Estimated by a model fitted to DFT

| Compound | Symmetry | System | Method | Remark | Result |
|---|---|---|---|---|---|
| wurtzite AlN | - | nearest-neighbor pair of Se at a N site and P replacing an Al atom | ML-estimated HSE06 | shallow levels aren't counted | thermodynamic +1/-1 level above the valence band 4.3 eV |
| InGaZnO4 | P2/m | K at a Ga site next to La substituting for Ga, an ordered alloy | ML-estimated HSE06 | - | complex binding energy, K_Ga(+1) + La_Ga(0) → K_Ga–La_Ga(+1) 0.55 eV |
| 2H-MoS2 | - | one Se atom in place of a host S atom directly beside a single Y atom replacing Mo | ML-estimated HSE06 | - | binding energy for Se_S(0) + Y_Mo(-2) → Se_S–Y_Mo(-2) -0.03 eV |
| 4H-SiC | - | In on C's site next to Te on C's site | ML-HSE06 | - | binding energy when E_F lies at mid-gap 0.87 eV |
| monoclinic ZrO2 | P21/c | Cl_O-Zr_i complex | ML-HSE06 | - | complex binding energy for total charge +1 0.34 eV |
| zinc-blende GaP | F-43m | P_Ga-V_P complex | ML-HSE06 | - | complex binding energy for total charge -1 2.09 eV |
| α-Al2O3 | R-3c | K on Al's site next to interstitial Be | ML-predicted HSE06 | - | Fermi-level-dependent binding energy at mid-gap 2.51 eV |
| bulk 2H-WS2 | - | Sc on the W sublattice adjacent to Sn substituting for W | ML-HSE06 | - | neutral complex dissociation energy 0.07 eV |